Estimates, from a fitted model

Each compound, then its ML-estimated Debye temperature [K]
LiAs₁₂Pd₄ is 264
Al3NiSb5 is 264
Sr₂CuTe₀.₆₁W₀.₃₉O₆ is 398
Sc2.03Si0.01S3 is 418
SnMnSi₁₄ is 513
Ge₀.₄₆Pb₀.₅₄Se is 165
Sc₀.₃Lu₀.₇AuSn is 265
Nb₃Ru₇ is 384
hexagonal Ni₁.₆₃Co₀.₃₇P [P6̄2m, #189] is 402
PdBe₂₆MgLa₃ is 688
FeIn₂O₄ is 408
tetragonal AlP₂Pd₂ [I4/mmm, #139] is 284
Ru₄SrP₁₂ is 565
ZrSr₂Ge is 220
Y₀.₂Sr₁.₈PtH₄ is 306
Ba₀.₂₅₅Sr₀.₅₉₅Ir₄As₁₂ is 302
AlCo3N is 500
H3Zn2SbO6 is 414
Li₆.₅Sn₁.₉Ge₀.₁ is 338
KBeAs is 351
Sn₅RhLa is 231
Au₀.₀₄Pd₀.₉₆Te₂ is 206
Fe₂SiAs is 441
K₀.₁₈Ca₀.₈₂Nb₃Ru₄O₁₂ is 493
SmCrSi2 is 389
Sr₂Ca is 165
Ce₃P₄Pd₃ is 280
BaAl7Au3 is 322
Fe0.6Ni0.4Se is 239
Gd₀.₅₆Nd₀.₄₄ is 164
SrMg₁.₁₇Ga₀.₈₃ is 257
Al₃PdSr is 348